Formula; Method; Remark; W_sep [J m⁻²]
LiNb2Te4 homobilayer; ML-r2SCAN+rVV10; this method failed a lab check; 0.39
CuTe2I homobilayer; ML-r2SCAN+rVV10; this method failed a lab check; 0.30